Estimates, from a fitted model

For each compound: ML-estimated enthalpy of formation from the elements [eV/atom]; ML-estimated Debye characteristic temperature [K]; ML-estimated bulk modulus [gigapascals]
MoWO6 is -2.1 367 71
tetragonal Ga3Mn (P42/mnm) is -0.17 368 85
Ga2Sb is -0.08 215 54
HfIr is -1.0 233 213
RbTbO2 is -3.0 350 86
Ti2Pt is -0.71 341 187
Ag8Te6Sn (F-43m) is -0.17 141 42.3
Ga2Mn2O7 is -2.0 595 215
ScFe3Cl9 is -1.5 216 21.9
FeAg2SiSe4 is -0.37 194 54
Lu2MgZn4Ga is -0.43 283 77
Cs4La2Ti4O13 is -3.1 324 66
Na2RuF6 is -2.5 322 38.4
BaDy2MgO5 is -3.5 408 127
InBMo is -0.20 416 179
Mo2N3 is -0.33 631 308
Zr5Rh4Ir is -0.8 265 161
YbO2 is -3.2 399 177
Ta8C7 is -0.75 547 323
SrCe0.8Y0.2O2.975 is -3.5 410 112
Ta2O3 is -2.6 395 181
La3Tm3Ti2O13 is -3.8 429 141
Al3Os is -0.48 436 145
NH4Al(MoO4)2 is -1.7 400 44.8